## Sc3IrIn3Ge2 [Pmm2], (010) surface
ML-DFT-r2SCAN results
work function: 3.82 eV

## LiGa3Ru2(0001) surface [P-3m1]
ML-DFT-r2SCAN results
work function: 3.48 eV